Estimates, from a fitted model

# ML-estimated formation enthalpy per atom [eV atom⁻¹]; ML-estimated melting point [kelvins]; ML-estimated coefficient of thermal conductivity [W/(m K)]; ML-estimated volume per atom V₀ [Å³]; ML-estimated polycrystalline bulk modulus [gigapascals]
Mo0.8Pt1.2, -0.29 2100 32.1 15.00 282
SrAl7Cd3F29, -3.57 1100 2.24 12.03 75
PdSiNi2, -0.50 1500 12.1 11.82 202
Ba4P3, -1.22 1600 0.92 33.1 35.5
HoN3, -0.56 1300 7.2 12.84 93
Pmn21 Ag2SiFeSe4, -0.37 1000 0.501 23.5 53
Re7Mo3, 0.03 2700 19.4 14.99 337
HoI4, -1.33 960 0.74 42.8 13.0